Surrogate-model predictions for possibly hypothetical materials (not simulated directly)

With ML-r2SCAN+rVV10, we obtain for Hf2Ni3Ge (space group R-3m) an estimated band gap of 0.00 eV.
With ML-r2SCAN+rVV10, we obtain for the Li2O(111) (antifluorite type)/Ir(001) interface (remark: this method failed a lab check) a work of separation of 1.17 J/m².
Calculations on the interface of LaScO3 with NaSbO3 on LaAlO3(001) with an ML model of a dielectric-dependent hybrid + spin-orbit coupling (remark: this method failed a lab check) yield an electron barrier from the first layer into the second of -3.20 eV.
With ML-r²SCAN, we obtain for Sc2PaSiGe4 (space group Pm) an energy of formation of -0.61 eV per atom.
Calculations on Fm-3m Pt(111) on P4/nmm BaHBr(101), fit 4 with ML-r2SCAN+rVV10 (remark: this method failed a lab check) yield a work of separation of 1.20 J/m².
Calculations on NiGe in contact with GaN(000-1) with ML-r²SCAN yield an interface energy of 1.70 J/m².
With ML-RPBE, we obtain for the (212) facet of Ba6Dy9Ta9Be6C5 (space group P4/mmm) an adsorption energy of H by RPBE of -0.81 eV.
With ML-r²SCAN, we obtain for Y3Sc9In39Co13B8 (space group Pnnm) a shear modulus of 53 GPa.
Calculations on Sr2SbN3 (space group Cmc21) with ML-HSE yield an estimated band gap of 2.36 eV.
With ML-r2SCAN+rVV10, we obtain for ZrO2(101) [P42/nmc] with a V3Ge(111) [Pm-3n] overlayer (remark: this method failed a lab check) a work of separation of 2.35 J/m².
With ML-r2SCAN+rVV10 with HSE06 band edges, we obtain for GeTe(100) [Fm-3m]/ThOSe(001) [P4/nmm] a valence offset (film less substrate) of 1.58 eV.
Calculations on the SrHfO3(001) (orthorhombic perovskite type)/Sc(0001) interface with ML-r2SCAN+rVV10 with HSE06 band edges yield an electron barrier of 0.83 eV.